Estimates from a network trained on simulations (not calculations):

ML-r2SCAN gives Pd₅NiAs (#123) a predicted band gap of 0.0 eV.
ML-r2SCAN gives Y₄Pt₃Ga₁₆ (#123) a predicted band gap of 0.0 eV.
ML-r2SCAN predicts that La₆YNb₃Rh₃ (#221) has a predicted band gap of 0.0 eV.
ML-r2SCAN+U+rVV10 gives Pb(BiO₄)F (#12) a predicted band gap of 0.8 eV.
ML-r2SCAN predicts that Zn₄InAs₃ (#166) has a predicted band gap of 0.0 eV.
ML-r2SCAN predicts that Sr₂NdYGa₂Ge₂O₁₂ (#8) (remark: 4f levels left out) has a predicted band gap of 3.6 eV.
ML-r2SCAN gives Nb₆ZnGa (#25) a predicted band gap of 0.0 eV.
ML-r2SCAN+U gives Zn₂MnGeO₆ (#146) a predicted band gap of 2.1 eV.
ML-optB86b-vdW predicts that WTe₂I₂ (#12) has a predicted band gap of 0.1 eV.
ML-r2SCAN gives Sc₂Ti₁₁InSn₆ (#225) a predicted band gap of 0.0 eV.
ML-r2SCAN gives CuZn₃₁O₃₂ (#42) a predicted band gap of 0.5 eV.
ML-r2SCAN predicts that Sr₂SnSiN₄ (#82) has a predicted band gap of 2.8 eV.
ML-r2SCAN+rVV10 gives Sr4AgNaI2 (P2/m) a predicted band gap of 0.0 eV.
ML-r2SCAN gives Gd2Co3Ge5 (P-4) a predicted band gap of 0.0 eV.
ML-r2SCAN+rVV10 gives K₄(O₂)Cl₂ (#139) a predicted band gap of 1.9 eV.
ML-r2SCAN+rVV10 gives Ca₂CuZn (#160) a predicted band gap of 0.0 eV.